ML-r2SCAN predicts that Cu$_{2}$U$_{2}$CaSrS$_{6}$ in P2$_{1}$ has an electron band mass of 1.05 m_e.
ML-r2SCAN+U+rVV10 gives VKCsBr$_{6}$ in P321 an electron band mass of 5.1 m_e.
ML-r2SCAN+rVV10 predicts that AlBa$_{2}$AsSe$_{5}$ in Pnma has an electron band mass of 0.93 m_e.
ML-r2SCAN gives Mg2ZnHfS5 in Cmc21 an electron band mass of 0.58 m_e.
ML-r2SCAN+rVV10 gives Te$_{3}$MoW$_{12}$Se$_{19}$S$_{4}$ in P-1 an electron band mass of 0.77 m_e.
ML-r2SCAN gives InRb$_{3}$Si$_{4}$ in Pmmn an electron band mass of 0.58 m_e.
ML-r2SCAN+rVV10 gives ZnMgTe$_{2}$ in P2/m an electron band mass of 0.258 m_e.
ML-r2SCAN+rVV10 predicts that YNdBa$_{2}$Br$_{2}$Cl$_{8}$ in P2$_{1}$ has an electron band mass of 5.7 m_e.